Neural-network predictions for known or invented materials (not simulated directly):

formula	symmetry	case	functional	remark	result
Zr3VPt12	P4/mmm	(113) surface	ML-r²SCAN	-	hydrogen adsorption energy calculated with the r²SCAN functional -0.71 eV
LiCa₂NiN₂	Pmmm, no. 47	-	ML-r2SCANh	-	E_form -0.77 eV/atom
Ta₄Se₉	P3m1, no. 156	-	ML-r2SCAN+rVV10	-	B0 40.5 GPa
BaMnO(FeO3)	Pnma	-	ML-r2SCAN+U and HSE06	-	ε_inf 4.74
interface between Ta₃V and a-SiO₂	-	-	ML-r²SCAN	a learned potential made the glass; this method failed a lab check	effective work function 4.01 eV
In₀.₆₂₅Al₀.₃₇₅As₀.₆₈₇₅Sb₀.₃₁₂₅–Zn₀.₆₂₅Cd₀.₃₇₅Se₀.₃₇₅Te₀.₆₂₅ heterointerface (substrate: GaSb(110))	-	-	ML-HSE06 + spin-orbit coupling	this method failed a lab check	ΔEc (second layer relative to the first layer) 0.32 eV
BiV2Te4	P4mm	-	ML-r²SCAN	-	predicted bandgap energy 0.00 eV
Rb2TlGaS4	I-42m	-	ML-r²SCAN	-	high-frequency dielectric constant ε∞ (r2SCAN) 4.67